Bi7Ta3O18 [P1], interstitial H, in the growth that favours it most by ML-r2SCAN with HSE06 band edges (remark: further charges may be stable) → formation energy for EF in the middle of the band gap 0.27 eV
TiH2Se2 [C2/m] by ML-r2SCAN+rVV10 → ΔEf -0.74 eV/atom
Sr24YIr7O48 [P-1] by ML-r2SCAN → estimated band-gap energy 0.00 eV
Mg3Ga4Fe2O12 [P-1] by ML-r2SCAN → high-frequency relative permittivity 3.95
MgRuRhSb [F-43m] by ML-r2SCAN → bulk modulus K 179 GPa
Re2SbSe6 [C2/c] by ML-r2SCAN → shear modulus 25.1 GPa
Y4TiO8 [C2/m], Ti interstitial (Ti_i), in the growth that favours it most by ML-r2SCAN with HSE06 band edges (remark: further charges may be stable) → formation energy for EF in the middle of the band gap -2.50 eV
CrWSe4 [Cmmm] by ML-r2SCAN+U (remark: without LO-TO splitting) → maximum zone-center phonon frequency (no LO-TO splitting) 318 1/cm